compound	method	remark	result
tetragonal Ba2TiSi2O8 (110)/cubic RbCl (110)	ML-r2SCAN+rVV10 with HSE06 band edges	-	valence band offset Ev(Ba2TiSi2O8) − Ev(RbCl) 0.02 eV
cubic ZnS (110)/orthorhombic LaScO3 (100)	ML-r2SCAN+rVV10 with HSE06 band edges	-	valence band offset Ev(ZnS) − Ev(LaScO3) 1.59 eV
P63/mmc LaSeF(10-10) on P42/mnm NiF2(110), fit 4	ML-r2SCAN+rVV10 with HSE06 band edges	-	valence band offset Ev(LaSeF) − Ev(NiF2) 2.62 eV
R-3m RbPrSe2(10-14) on P21/c Ca3WO6(001)	ML-r2SCAN+rVV10 with HSE06 band edges	4f levels left out	valence band offset Ev(RbPrSe2) − Ev(Ca3WO6) 2.21 eV
PuBr3-type DyCl3 (001)/tetragonal BAsO4 (100)	ML-r2SCAN+rVV10 with HSE06 band edges	4f levels left out	valence band offset Ev(DyCl3) − Ev(BAsO4) 3.32 eV
trigonal La2O3 (0001)/cubic CdTe (110)	ML-r2SCAN+rVV10 with HSE06 band edges	-	valence band offset Ev(La2O3) − Ev(CdTe) -1.64 eV
orthorhombic ThS2 (100)/monoclinic HfSe3 (001)	ML-r2SCAN+rVV10 with HSE06 band edges	-	valence band offset Ev(ThS2) − Ev(HfSe3) -0.88 eV
tetragonal LaCuOSe (101)/rhombohedral Sb2Te2Se (0001)	ML-r2SCAN+rVV10 with HSE06 band edges	-	valence band offset Ev(LaCuOSe) − Ev(Sb2Te2Se) 0.14 eV
matlockite-type PbBrF (001)/fluorite-type HgF2 (111)	ML-r2SCAN+rVV10 with HSE06 band edges	-	valence band offset Ev(PbBrF) − Ev(HgF2) 1.06 eV
orthorhombic GeSe (001)/monoclinic TaON (111)	ML-r2SCAN+rVV10 with HSE06 band edges	-	valence band offset Ev(GeSe) − Ev(TaON) 2.23 eV
monoclinic As2Te3 (100)/cubic C (100)	ML-r2SCAN+rVV10 with HSE06 band edges	-	valence band offset Ev(As2Te3) − Ev(C) 0.97 eV
P21/c TlAsS2(001) on P4/nmm LaCuOSe(102)	ML-r2SCAN+rVV10 with HSE06 band edges	-	valence band offset Ev(TlAsS2) − Ev(LaCuOSe) -0.99 eV
cubic LaN (100)/cubic PbSe (111)	ML-r2SCAN+rVV10 with HSE06 band edges	-	valence band offset Ev(LaN) − Ev(PbSe) -0.20 eV
rhombohedral PrAlO3 (01-12)/trigonal ThCu2P2 (10-11)	ML-r2SCAN+rVV10 with HSE06 band edges	4f levels left out	valence band offset Ev(PrAlO3) − Ev(ThCu2P2) -2.89 eV
cubic Si (100)/tetragonal AgAlS2 (101)	ML-r2SCAN+rVV10 with HSE06 band edges	-	valence band offset Ev(Si) − Ev(AgAlS2) 1.48 eV
orthorhombic GeAsSe (001)/rhombohedral La4Ti3O12 (0001)	ML-r2SCAN+rVV10 with HSE06 band edges	-	valence band offset Ev(GeAsSe) − Ev(La4Ti3O12) 0.23 eV
rock-salt NiO (100)/cubic BaO (100)	ML-r2SCAN+rVV10 with HSE06 band edges	-	valence band offset Ev(NiO) − Ev(BaO) 0.26 eV
tetragonal Ca4As2O (103)/MgSiO3 (10-14) [R-3c]	ML-r2SCAN+rVV10 with HSE06 band edges	-	valence band offset Ev(Ca4As2O) − Ev(MgSiO3) 4.93 eV
Ruddlesden-Popper Ca3Ti2O7 (110)/antiperovskite K3OI (100), coincidence cell 2	ML-r2SCAN+rVV10 with HSE06 band edges	-	valence band offset Ev(Ca3Ti2O7) − Ev(K3OI) -1.26 eV
trigonal Si3N4 (10-10)/rhombohedral Bi2Te2Se (0001)	ML-r2SCAN+rVV10 with HSE06 band edges	-	valence band offset Ev(Si3N4) − Ev(Bi2Te2Se) -1.07 eV
tetragonal InGaAs2 (001) [zincblende (100)]/tetragonal SnO2 (101)	ML-r2SCAN+rVV10 with HSE06 band edges	-	valence band offset Ev(InGaAs2) − Ev(SnO2) 2.99 eV
half-Heusler LiAlSi (110)/rhombohedral RbPrSe2 (10-11)	ML-r2SCAN+rVV10 with HSE06 band edges	4f levels left out	valence band offset Ev(LiAlSi) − Ev(RbPrSe2) 1.93 eV
Pn-3m Cu2O(111) on F-43m ZnS(100)	ML-r2SCAN+rVV10 with HSE06 band edges	-	valence band offset Ev(Cu2O) − Ev(ZnS) 0.91 eV
tetragonal Cu2WS4 (001)/hexagonal WSe2 (0001)	ML-r2SCAN+rVV10 with HSE06 band edges	-	valence band offset Ev(Cu2WS4) − Ev(WSe2) -1.26 eV
cubic K2PtCl6 (100)/monoclinic BiVO4 (010)	ML-r2SCAN+rVV10 with HSE06 band edges	-	valence band offset Ev(K2PtCl6) − Ev(BiVO4) 0.56 eV
rhombohedral KErTe2 (10-11)/orthorhombic Sc2S3 (001)	ML-r2SCAN+rVV10 with HSE06 band edges	4f levels left out	valence band offset Ev(KErTe2) − Ev(Sc2S3) 0.93 eV
rhombohedral Sb2Te3 (0001)/γ-AgI (110)	ML-r2SCAN+rVV10 with HSE06 band edges	-	valence band offset Ev(Sb2Te3) − Ev(AgI) 0.81 eV
cubic BaZrO3 (110)/orthorhombic Zn2SnO4 (010) [spinel (110)]	ML-r2SCAN+rVV10 with HSE06 band edges	-	valence band offset Ev(BaZrO3) − Ev(Zn2SnO4) -0.30 eV
I4/mmm Sr2ZnN2(110) on P2/c MgWO4(010)	ML-r2SCAN+rVV10 with HSE06 band edges	-	valence band offset Ev(Sr2ZnN2) − Ev(MgWO4) 3.22 eV
rhombohedral RbNdS2 (10-14)/tetragonal SrWO4 (001)	ML-r2SCAN+rVV10 with HSE06 band edges	4f levels left out	valence band offset Ev(RbNdS2) − Ev(SrWO4) 2.80 eV
P42/mnm TiO2(100) on I4/mmm Sr4As2O(001)	ML-r2SCAN+rVV10 with HSE06 band edges	-	valence band offset Ev(TiO2) − Ev(Sr4As2O) -2.78 eV
perovskite LaRhO3 (001)/tetragonal CuGaSe2 (101), coincidence cell 2	ML-r2SCAN+rVV10 with HSE06 band edges	-	valence band offset Ev(LaRhO3) − Ev(CuGaSe2) -0.66 eV